# Neural-network predictions for possibly hypothetical materials (not first-principles results)

Calculations on Y₃Cd₃TeAs₃Se₂ (No. 160) with ML-GW (G0W0@r2SCAN) yield an estimated energy gap of 1.44 eV. Calculations on U4VTe3 (P2/c) with ML-HSE06 yield an estimated energy gap of 0.00 eV.